Surrogate-model predictions for known or invented materials (not calculations).

Calculations on Sn3Te2Se (P-3m1) with ML-HSE06+D3 yield an estimated band-gap energy of 0.00 eV.
Calculations on Ba4Na3AgBi17 (Pmm2) with ML-hybrid DFT (HSE06) yield an estimated band-gap energy of 0.00 eV.
With ML-DD-r2SCANH with spin-orbit coupling, we obtain for SrTeS3 (Pna21) an estimated band-gap energy of 2.14 eV.
With ML-DD-r2SCANH with spin-orbit coupling, we obtain for ScSbO4 (P-1) an estimated band-gap energy of 5.42 eV.
With ML-hybrid DFT (HSE06), we obtain for C16H14F3NO3 (P-1) an estimated band-gap energy of 3.94 eV.
With ML-hybrid DFT (HSE06), we obtain for PdTeSe (P21/m) an estimated band-gap energy of 0.00 eV.
Calculations on BaLa3ZrAg7F40 (Pnma) with ML-hybrid DFT (HSE06) yield an estimated band-gap energy of 1.79 eV.
With ML-hybrid DFT (HSE06), we obtain for Rb3Ac2CeSeS6 (P-3m1) an estimated band-gap energy of 1.43 eV.
Calculations on Gd2TaO5 (P21/c) with ML-hybrid DFT (HSE06) yield an estimated band-gap energy of 1.62 eV.
Calculations on C4H9FNO3P (P212121) with ML-hybrid DFT (HSE06) yield an estimated band-gap energy of 7.45 eV.
With ML-hybrid DFT (HSE06), we obtain for Li2BaZn2Si2 (R-3m) an estimated band-gap energy of 0.00 eV.
Calculations on Ni5SbS (P4/mmm) with ML-hybrid DFT (HSE06) yield an estimated band-gap energy of 0.00 eV.
Calculations on NaLi2Re3Si3O18 (P21) with ML-hybrid DFT (HSE06) yield an estimated band-gap energy of 4.94 eV.
Calculations on ThV2O6(SO3) (Pbcm) with ML-hybrid DFT (HSE06) yield an estimated band-gap energy of 3.21 eV.
With ML-DD-RSH-CAM with spin-orbit coupling, we obtain for BaCdAsF (P21) an estimated band-gap energy of 1.74 eV.
Calculations on Sr3CaMgO5 (P3) with ML-hybrid DFT (HSE06) yield an estimated band-gap energy of 4.75 eV.
With ML-hybrid DFT (HSE06), we obtain for NH4HS2O7 (P21/c) an estimated band-gap energy of 7.83 eV.
Calculations on Rb15Ti2Si3H25O10 (C2/c) with ML-hybrid DFT (HSE06) yield an estimated band-gap energy of 3.22 eV.
Calculations on K2BaNp2O7 (I4/mmm) with ML-hybrid DFT (HSE06) yield an estimated band-gap energy of 2.67 eV.
Calculations on FeMoCr2N4Cl2 (Cm) with ML-hybrid DFT (HSE06) yield an estimated band-gap energy of 0.94 eV.
Calculations on RaZnAl2O5 (C2) with ML-DD-RSH-CAM with spin-orbit coupling yield an estimated band-gap energy of 6.92 eV.
With ML-hybrid DFT (HSE06), we obtain for BaSr4ZnRh2O12 (P-1) an estimated band-gap energy of 1.20 eV.
Calculations on Fe2Ag2Bi3Te9 (C2/m) with ML-hybrid DFT (HSE06) yield an estimated band-gap energy of 0.00 eV.
With ML-hybrid DFT (HSE06), we obtain for AlFe2O3N (R3m) an estimated band-gap energy of 2.42 eV.